Surrogate-model predictions for real and hypothetical materials

- La$_{4}$Ag$_{3}$Ga [Amm2]: ML-DFT (r2SCAN) plasma frequency 2.52 eV
- InZr2S3 [I41md]: ML-r2SCAN+rVV10 plasma frequency 3.07 eV
- Mg$_{2}$Cu$_{6}$BiPt$_{3}$ [P4/mmm]: ML-DFT (r2SCAN) plasma frequency 4.98 eV
- Mn$_{6}$PdRuN$_{2}$ [P$\bar{3}$m1]: ML-DFT (r2SCAN) plasma frequency 2.40 eV
- TaGa$_{28}$ [I$\bar{4}$3m]: ML-DFT (r2SCAN) plasma frequency 4.24 eV
- Ba$_{4}$YSc$_{3}$Se$_{8}$ [R$\bar{3}$m]: ML-DFT (r2SCAN) plasma frequency 3.58 eV
- Rb$_{3}$Pu$_{3}$Cr$_{2}$SeO$_{6}$ [Cmcm]: ML-r2SCAN+rVV10 plasma frequency 0.85 eV
- HfLaP [I4/mmm]: ML-r2SCAN+rVV10 plasma frequency 3.52 eV
- In$_{3}$Ga$_{4}$Ge$_{6}$P$_{8}$ [P2/m]: ML-DFT (r2SCAN) plasma frequency 1.79 eV
- La6PtC4 [Cmcm]: ML-DFT (r2SCAN) plasma frequency 1.74 eV
- Fe$_{2}$CoB$_{2}$ [P4/mbm]: ML-DFT (r2SCAN) plasma frequency 4.32 eV
- ZrTa14Mo [Cmmm]: ML-DFT (r2SCAN) plasma frequency 6.46 eV
- YHf$_{3}$Ir$_{2}$ [Pmc2$_{1}$]: ML-DFT (r2SCAN) plasma frequency 2.60 eV
- ScNi$_{4}$AgGe$_{2}$Pd$_{5}$ [R$\bar{3}$]: ML-DFT (r2SCAN) plasma frequency 3.04 eV
- Sc$_{6}$Ga$_{6}$Cu$_{2}$Ni [P4/mbm]: ML-DFT (r2SCAN) plasma frequency 2.72 eV
- Ti2PtPd [P4/mmm]: ML-DFT (r2SCAN) plasma frequency 5.11 eV
- CeFe3Si2 [P6/mmm]: ML-DFT (r2SCAN) plasma frequency 2.01 eV
- Ta$_{6}$W$_{5}$Sn$_{2}$ [I4/mmm]: ML-DFT (r2SCAN) plasma frequency 3.37 eV
- Mn$_{5}$Nb$_{10}$Cu$_{2}$Ru$_{3}$ [C2/m]: ML-DFT (r2SCAN) plasma frequency 2.51 eV
- Pd$_{3}$Sr$_{2}$Cu$_{6}$ [C2/m]: ML-DFT (r2SCAN) plasma frequency 4.33 eV
- Mn4Al3PtRh8 [C2/m]: ML-DFT (r2SCAN) plasma frequency 3.27 eV
- V8GaC4 [C2/m]: ML-DFT (r2SCAN) plasma frequency 2.38 eV
- Sc3SnTe2 [Immm]: ML-r2SCAN+rVV10 plasma frequency 3.55 eV
- Ba$_{3}$Rh$_{4}$In$_{4}$ [R$\bar{3}$m]: ML-DFT (r2SCAN) plasma frequency 2.82 eV